Surrogate-model predictions

ML-estimated HSE06 gives substitutional B on the W sublattice paired with a Si_W substitution in 2H-WSe2 [P63/mmc] (remark: shallow levels aren't counted) a transition level above valence band (0/-1) of 0.27 eV.

ML-predicted HSE06 predicts that one Li atom in place of a host Zn atom with one Ba atom in place of a host Zn atom as its nearest neighbour in zinc-blende ZnSe has a neutral complex dissociation energy of 0.26 eV.

ML-HSE06 gives a C_Si substitution paired with interstitial Be in α-quartz SiO2 (remark: shallow levels aren't counted) a ε(0/-2) referenced to the valence band edge of 7.31 eV.

ML-HSE06 predicts that a nearest-neighbor pair of an extra, interstitial Li atom and substitutional Ca on the Si sublattice in beta-Si3N4 has a binding energy associated with Ca_Si(-2) + Li_i(+1) → Ca_Si–Li_i(-1) of 1.81 eV.